* Mn2In10Fe2Co5Ni12 in #8: ML-r²SCAN energy of formation -0.05 eV/atom
* amorphous W60Sr24Na16 oxide: ML-r2SCAN+rVV10 (remark: a learned potential made the glass) formation energy -2.56 eV/atom